Estimates, from a fitted model

ML-estimated hardness [GPa]
Br8 Cl3 Cs7 Hg2: 0.428
HgCd: 0.364
Mg3 Mn3 O11 W1: 9.0
Ba$_{1.03}$Sr$_{0.06}$Te$_{1.94}$: 1.53
ordered HfSn$_{0.5}$Si$_{0.5}$: 5.9
hexagonal Co1 Pb1 (space group P6/mmm, No. 191): 4.37
rhombohedral Fe1 Lu3 O6 (space group R$\bar{3}$, No. 148): 11.1
C1 Ge1 Zr2: 4.59
NiCo$_{1.48}$Fe$_{4.52}$O$_{11}$: 9.0
RuPtMoCd: 3.75
TbIO: 3.06
InSeCl: 0.97
S9 Sb8: 0.93
Sc2SiRu6: 8.3
Li1 N1 O5 W1: 2.28
Cs2Se: 0.401
Cr1 Gd1 Hf1 Mo1 Zr1: 3.41
Hf1 Pd2 Si1: 5.1
SrAsS3: 1.50
Ta$_{0.93}$W$_{0.07}$C: 18.7
SrPrCsS3: 1.98
Nd3 O8 Re1: 8.0
Pt$_{2.8}$Ru$_{3.2}$: 1.89
Sb2Te2Pb2S3: 0.434